Estimated by a model fitted to DFT

Task: estimate the ML-HSE06 result for La occupying one Ga site directly beside the Zr_Ga substitutional defect in beta-Ga2O3 (space group C2/m) (remark: shallow levels aren't counted).
Answer: transition level above valence band (+2/+1) 0.32 eV

Task: estimate the ML-predicted HSE06 result for the Cl_O-Mo_Zn complex in wurtzite ZnO (space group P63mc).
Answer: binding energy for Cl_O(+1) + Mo_Zn(+2) → Cl_O–Mo_Zn(+3) -1.33 eV

Q: What does surrogate HSE06 give for interstitial Br with charge -1 in GaP (space group F-43m) (zinc-blende)?
A: The kinetic barrier to long-range diffusion is 1.06 eV.

Task: estimate the estimated HSE06 result for Al in place of one W atom paired with substitutional Ga on the W sublattice in 2H-WSe2.
Answer: energy released by the reaction Al_W(-1) + Ga_W(0) → Al_W–Ga_W(-1) 0.66 eV

Task: estimate the estimated HSE06 result for Cr on interstitial sites with charge 0 in WS2 (space group P63/mmc) (bulk 2H).
Answer: migration barrier 0.83 eV

Q: What does ML-predicted HSE06 give for the first-neighbour pair formed by Sn occupying one Mg site and the Ba-on-Mg substitution in MgO (space group Fm-3m) (remark: shallow levels aren't counted)?
A: The -1/-2 charge-state transition energy above the VBM is 6.45 eV.

Q: What does ML-estimated HSE06 give for Fe on Hf's site next to Si on Hf's site in monoclinic HfO2 (remark: shallow levels aren't counted)?
A: The E(0/-1) − E_VBM is 1.18 eV.

Q: What does ML-predicted HSE06 give for a nearest-neighbor pair of Mg in place of one Ga atom and a Lu atom occupying a Ga site in wurtzite GaN?
A: The binding energy associated with Lu_Ga(0) + Mg_Ga(-1) → Lu_Ga–Mg_Ga(-1) is 0.01 eV.

Task: estimate the ML-predicted HSE06 result for As on O's site next to La on Zr's site in monoclinic ZrO2 (remark: shallow levels aren't counted).
Answer: +1/0 thermodynamic level (from VBM) 2.43 eV

Q: What does ML-estimated HSE06 give for an extra Ni atom between lattice sites as a nearest neighbour of the B_Ge substitutional defect in germanium?
A: The binding energy (positive if they attract) (B_Ge(-1) + Ni_i(0) + h⁺ → B_Ge–Ni_i(0)) is 0.3 eV.

Task: estimate the ML-estimated r2SCAN result for vacancy-assisted Te on O sites (with V_O) in the +2 charge state in La2O3 (space group P-3m1) (hexagonal).
Answer: diffusion barrier 2.21 eV

Task: estimate the ML-r2SCAN result for Cl_O bound to a nearest-neighbour O vacancy with charge +1 in Y3Al5O12 (space group Ia-3d) (garnet).
Answer: diffusion barrier 3.5 eV